These calculated values have been blurred a little, so none is exact

crystal & symmetry & case & theory & remark & result \\
\hline
TiO2 & I41/amd & migration of interstitial Cu, anatase, charge +2, unpaired electrons: 1 & approximate r2SCAN & - & kinetic barrier to long-range diffusion (in all three dimensions) 0.73 eV \\
Ir & Fm-3m & C interstitial, fcc & approximate r2SCAN & - & energy barrier for diffusion (excluding formation) (in all three dimensions) 1.71 eV \\
alpha-quartz GeO2 & P3121 & Al on Ge's site next to P on Ge's site & approximate HSE06 & the host may rearrange around Al_Ge–P_Ge(-2); Al_Ge–P_Ge(-2) may not be converged; at or just beyond a band edge in HSE06 & 0/-2 thermodynamic level (from VBM) 5.44 eV \\
bixbyite In2O3 & - & F on O's site next to Mg on In's site & approximate HSE06 & the host may rearrange around Mg_In(+1) & binding energy when E_F lies at the host's own trapped hole's level -0.01 eV \\
ZrO2 & - & Fe in interstitial configuration in the 0 charge state, monoclinic, unpaired electrons: 2 & approximate r2SCAN & - & activation energy for migration (within the (1 0 0) plane) 2.44 eV \\
monoclinic HfO2 & - & complex of Sc replacing a Hf atom and a Si_Hf substitution & approximate HSE06 & - & 0/-1 charge-state transition energy above the VBM 1.25 eV \\
wurtzite GaN & - & complex of a Fe atom occupying a Ga site and an extra, interstitial Li atom & approximate HSE06 & - & binding energy (positive if they attract) (Fermi level at the conduction band's bottom) 0.84 eV \\
beta-Ga2O3 & - & Be in place of one Ga atom & approximate HSE06 & - & E(+1/0) − E_VBM 0.41 eV \\
4H-SiC & - & +1 state of Bi on Si moving with a neighbouring V_Si, unpaired electrons: 2 & approximate HSE06 & - & rate-limiting migration barrier (within the (0 0 1) plane) 7.82 eV \\
h-BN & P63/mmc & Al on B's site next to C on N's site & approximate HSE06 & - & neutral complex dissociation energy -0.06 eV \\
diamond-cubic Ge & - & interstitial F paired with an empty Ge lattice site at nearest-neighbour distance & approximate HSE06 & - & fixed-charge binding energy (q = -3) 1.06 eV \\
zincite (ZnO) & - & Ag replacing a Zn atom paired with In substituting for Zn & approximate HSE06 & - & fixed-charge binding energy for Ag_Zn(-1) + In_Zn(+1) → Ag_Zn–In_Zn(0) 0.46 eV \\